Machine-learning estimates, not calculations

| Formula | Symmetry | Case | Theory | Remark | Result |
|---|---|---|---|---|---|
| α-quartz SiO2 | P3221 | interstitial K next to interstitial K | estimated hybrid DFT (HSE06) | - | pair binding energy (isolated defects minus complex) for K(i)^{-1} + K(i)^{+1} → (K(i)-K(i))^{0} 2.11 eV |
| zinc-blende ZnS | F-43m | Ag on Zn's site next to Si on S's site | surrogate hybrid DFT (HSE06) | shallow levels aren't counted | (+2/+1) thermodynamic transition level above the valence band edge 0.39 eV |
| wurtzite GaN | P63mc | vacancy of Ga next to a vacancy of Ga | ML-hybrid DFT (HSE06) | - | pair binding energy (isolated defects minus complex) for Vac(Ga)^{-1} + Vac(Ga)^{-1} → (Vac(Ga)-Vac(Ga))^{-2} 0.76 eV |
| zincite (OZn) | - | Cr(i)–Ni(i) complex | ML-hybrid DFT (HSE06) | shallow levels aren't counted | (+3/+2) thermodynamic transition level above the valence band edge 0.74 eV |
| HfO4Zr | Pc | Al(Zr)–Zn(Hf) complex, ordered alloy structure | ML-hybrid DFT (HSE06) | shallow levels aren't counted | (+1/0) thermodynamic transition level below the conduction band edge 4.97 eV |
| β-Si3N4 | P63/m | Be on Si's site next to O on N's site | ML-estimated hybrid DFT (HSE06) | - | pair binding energy (isolated defects minus complex) for Fermi level in the middle of the gap 2.6 eV |
| zinc-blende CdTe | F-43m | Mn on Cd's site next to Y on Cd's site | estimated hybrid DFT (HSE06) | - | pair binding energy (isolated defects minus complex) for Mn(Cd)^{-1} + Y(Cd)^{+1} → (Mn(Cd)-Y(Cd))^{0} 0.37 eV |
| diamond cubic Si | - | Pd(Si)–Cr(i) complex | ML-predicted hybrid DFT (HSE06) | - | pair binding energy (isolated defects minus complex) for Pd(Si)^{-1} + Cr(i)^{+1} → (Pd(Si)-Cr(i))^{0} 1.36 eV |
| HfO2 | P21/c | migration of the P interstitial, monoclinic, q = +3 | surrogate DFT (r2SCAN) | - | migration barrier 2.5 eV |
| AlAs | F-43m | migration of the P interstitial, zinc-blende, q = 0 | ML-predicted DFT (r2SCAN) | - | migration barrier 1.04 eV |
| C | Fd-3m | interstitial Li next to interstitial Li | surrogate hybrid DFT (HSE06) | - | pair binding energy (isolated defects minus complex) for Li(i)^{0} + Li(i)^{0} → (Li(i)-Li(i))^{0} 3.14 eV |
| CSi | P63mc | Bi–vacancy pair moving on the C sublattice, 4H, q = -1 | ML-predicted DFT (r2SCAN) | - | migration barrier 5.08 eV |
| zinc-blende AsGa | - | Nb(Ga)–Ga(i) complex | ML-predicted hybrid DFT (HSE06) | - | pair binding energy (isolated defects minus complex) for Nb(Ga)^{+2} + Ga(i)^{+1} → (Nb(Ga)-Ga(i))^{+3} 0.4 eV |
| ZrO2 | P42/nmc | Sn migration by the interstitial mechanism, tetragonal, charge 0 | ML-DFT (r2SCAN) | - | migration barrier 1.17 eV |
| tetragonal GeO2 | - | Mg(Ge)–O(Ge) complex | estimated hybrid DFT (HSE06) | - | pair binding energy (isolated defects minus complex) for Mg(Ge)^{-1} + O(Ge)^{+2} → (Mg(Ge)-O(Ge))^{+1} 2.07 eV |
| MgO | Fm-3m | migration of the Sn interstitial, rock-salt, q = 0 | ML-DFT (r2SCAN) | - | migration barrier 0.63 eV |